Ag3Sb on GaN(000-1) by ML-r2SCAN with HSE06 band edges (remark: this method failed a lab check) => barrier height Φ_Bn 2.2 eV
Pd3Sn on InGaP2(001) by ML-r2SCAN with HSE06 band edges (remark: this method failed a lab check) => barrier height Φ_Bn 0.9 eV
AlGaAs₂(001) covered by YH₂ by ML-r2SCAN with HSE06 band edges (remark: this method failed a lab check) => barrier height Φ_Bn 0.6 eV
Si(001) covered by Ti₃AlC₂, with Li segregation by ML-r2SCAN with HSE06 band edges (remark: this method failed a lab check) => barrier height Φ_Bn 0.3 eV
Ti2N on InGaAs2(110) by ML-r2SCAN with HSE06 band edges (remark: this method failed a lab check) => barrier height Φ_Bn -0.1 eV
diamond(001) covered by CaGe by ML-r2SCAN with HSE06 band edges (remark: this method failed a lab check) => barrier height Φ_Bn 4.2 eV
Ge(110) covered by PdBi₂ by ML-r2SCAN with HSE06 band edges (remark: this method failed a lab check) => barrier height Φ_Bn 0.6 eV
LaZn4 on β-Ga2O3(001) by ML-r2SCAN with HSE06 band edges (remark: this method failed a lab check) => barrier height Φ_Bn 0.0 eV
AlGaN₂(0001) covered by NbRh by ML-r2SCAN with HSE06 band edges (remark: this method failed a lab check) => barrier height Φ_Bn 1.6 eV
α-Ga₂O₃(0001) covered by Mo₃Si by ML-r2SCAN with HSE06 band edges (remark: this method failed a lab check) => barrier height Φ_Bn 0.6 eV
HfW2 on BAs(001) by ML-r2SCAN with HSE06 band edges (remark: this method failed a lab check) => barrier height Φ_Bn 1.0 eV
InGaP₂(001) covered by YZn₃ by ML-r2SCAN with HSE06 band edges (remark: this method failed a lab check) => barrier height Φ_Bn 0.5 eV
ZrAs on GaN(0001) by ML-r2SCAN with HSE06 band edges (remark: this method failed a lab check) => barrier height Φ_Bn 0.8 eV
TiPdGe on ZnO(000-1) by ML-r2SCAN with HSE06 band edges (remark: this method failed a lab check) => barrier height Φ_Bn 0.4 eV
IrGa on H-terminated diamond(001) by ML-r2SCAN with HSE06 band edges (remark: this method failed a lab check) => barrier height Φ_Bn 4.9 eV
GaN(0001) covered by YAu by ML-r2SCAN with HSE06 band edges (remark: this method failed a lab check) => barrier height Φ_Bn 1.1 eV
TiZn2 on GaAs(001) by ML-r2SCAN with HSE06 band edges (remark: this method failed a lab check) => barrier height Φ_Bn 0.5 eV
Ge(111) covered by Ca₅Ge₃ by ML-r2SCAN with HSE06 band edges (remark: this method failed a lab check) => barrier height Φ_Bn 0.6 eV
AlAs(001) covered by ZrGa₂ by ML-r2SCAN with HSE06 band edges (remark: this method failed a lab check) => barrier height Φ_Bn 0.7 eV
WN on InGaP2(110) by ML-r2SCAN with HSE06 band edges (remark: this method failed a lab check) => barrier height Φ_Bn 0.6 eV
TiPdGe on Si(110) by ML-r2SCAN with HSE06 band edges (remark: this method failed a lab check) => barrier height Φ_Bn 0.4 eV
AlGaAs₂(001) covered by LaGa₂ by ML-r2SCAN with HSE06 band edges (remark: this method failed a lab check) => barrier height Φ_Bn 0.6 eV
NbAu2 on BeTe(001) by ML-r2SCAN with HSE06 band edges (remark: this method failed a lab check) => barrier height Φ_Bn 1.9 eV
Cd₂SeTe(001) covered by HfRu by ML-r2SCAN with HSE06 band edges (remark: this method failed a lab check) => barrier height Φ_Bn 0.0 eV
GaAs(110) covered by RuB₂ by ML-r2SCAN with HSE06 band edges (remark: this method failed a lab check) => barrier height Φ_Bn 0.5 eV
AlP(001) covered by VGe₂ by ML-r2SCAN with HSE06 band edges (remark: this method failed a lab check) => barrier height Φ_Bn 0.7 eV
6H-SiC(0001) covered by Sc₅Si₃ by ML-r2SCAN with HSE06 band edges (remark: this method failed a lab check) => barrier height Φ_Bn 0.9 eV
Ge(111) covered by PtGe by ML-r2SCAN with HSE06 band edges (remark: this method failed a lab check) => barrier height Φ_Bn 0.7 eV
AlGaAs₂(001) covered by Sc₅Si₃ by ML-r2SCAN with HSE06 band edges (remark: this method failed a lab check) => barrier height Φ_Bn 0.6 eV
AlN(0001) covered by SrSi by ML-r2SCAN with HSE06 band edges (remark: this method failed a lab check) => barrier height Φ_Bn 1.5 eV
ZnO(10-10) covered by Ni₂Si by ML-r2SCAN with HSE06 band edges (remark: this method failed a lab check) => barrier height Φ_Bn -0.1 eV
β-Ga₂O₃(100) covered by ScPt by ML-r2SCAN with HSE06 band edges (remark: this method failed a lab check) => barrier height Φ_Bn 0.1 eV